# Values estimated by a neural network for materials that may not exist

ML-r2SCAN+rVV10 predicts that Th₃N₄(0001) grown on Pd(111) (remark: this method failed a lab check) has an ideal work of separation of 2.44 J/m².